Surrogate-model predictions

crystal  method  remark  work of separation W_sep [J m⁻²]
AlF₃(011̄2) with a Sb(0001) overlayer  ML-predicted r²SCAN+rVV10  this method failed a lab check: a work of adhesion's change between two substrates  0.23
Pm-3m ZrRu(100) on Fd-3m Y2Ti2O7(100)  ML-predicted r²SCAN+rVV10  this method failed a lab check: work of separation  2.22
hexagonal NiSb(0001)/monoclinic CuAl(001) interface  ML-predicted r²SCAN+rVV10  -  3.06
P4/mmm PdHg(101) on C2/m Y2Si2O7(010)  ML-predicted r²SCAN+rVV10  this method failed a lab check: work of separation  0.79
P-4m2 Si3Ge(110) [diamond structure (100)] on I-42d ZnSiAs2(100)  ML-predicted r²SCAN+rVV10  -  1.48
L12 NbIr₃(111)/hexagonal Nb₄AlC₃(0001) interface  ML-predicted r²SCAN+rVV10  -  5.46
Fm-3m La(111) on Immm LiC(101)  ML-predicted r²SCAN+rVV10  this method failed a lab check: work of separation  1.34
Pm-3m ZrIr3(100) on P-6m2 NbN(10-11)  ML-predicted r²SCAN+rVV10  -  4.81